Neural-network predictions for real and hypothetical materials (not simulated directly):

Calculations on monoclinic Y3Pt7Sn4(11-1) (C2/m) with ML-RPBE yield an adsorption energy of O by RPBE of -0.39 eV.

Calculations on trigonal KLi2Ba4Ni2H15 (P-3m1) with ML-DFT-r2SCAN yield a shear modulus of 21.5 GPa.

Calculations on Ga-site Co (Co_Ga) in monoclinic InGa2As3 (Cc) with an ML model of the study of a defect (r2SCAN+rVV10, against HSE06's band edges) (remark: further charges may be stable) yield a defect's formation energy in mid-gap, under the growth that favours it of 1.02 eV.

With ML-r2SCAN+rVV10, we obtain for orthorhombic BaCaAuTe3(010) (Cmcm) a work function of 3.78 eV.

Calculations on ErGa2 on top of GaN(000-1) with ML-r2SCAN with HSE06 band edges (remark: this method failed a lab check; 4f levels left out) yield an electron barrier of 0.69 eV.

With ML-r2SCAN+rVV10, we obtain for Mo(110) on O-ended PtCoO2(0001) (delafossite structure) (remark: this method failed a lab check) a work of separation of 4.52 J/m².

With ML-DFT-HSE06, we obtain for monoclinic K2VS2F (P2/m) an estimated band gap of 2.10 eV.

Calculations on SiWON glass (28 at.% Si, 7.4 at.% W, 37.5 at.% O and 27.1 at.% N) with ML-r2SCAN with HSE06's shift (remark: a learned potential made the glass; this method failed a lab check) yield an estimated Tauc gap of 3.64 eV.

Calculations on Li on Mg's site in MgZn2Se3 (Cc) with ML-r2SCAN with HSE06 band edges (remark: further charges may be stable) yield a transition level above valence band (0/-1) of 0.41 eV.

With ML-r2SCAN+rVV10 with HSE06 band edges, we obtain for a tetragonal TaO2(100)/rhombohedral CaCO3(0001) stack (remark: this method failed a lab check) an electron barrier of 3.24 eV.

Calculations on amorphous Ga80Mg20 with ML-DFT-r2SCAN (remark: a learned potential made the glass) yield a density of 5.12 g/cm³.

With ML-r2SCAN with HSE06 band edges, we obtain for Y2Au on top of c-BN(001) (remark: this method failed a lab check) an electron barrier of 3.44 eV.

Calculations on cubic Ni8Pd3As4(111) (Fm-3m) with ML-RPBE yield a surface energy of 0.96 J/m².

With ML-DFT-r2SCAN, we obtain for crystalline Nb3WC4 in contact with HfO2, with 2 O/nm² at the interface (remark: a learned potential made the glass) a unrelaxed work of separation of 3.19 J/m².

With ML-DFT-r2SCAN, we obtain for crystalline W3Ni in contact with ZrO2 (remark: a learned potential made the glass; this method failed a lab check) an effective work function of 4.02 eV.

Calculations on AuV on amorphous HfSiO4 with ML-DFT-r2SCAN (remark: a learned potential made the glass) yield a unrelaxed work of separation of 0.72 J/m².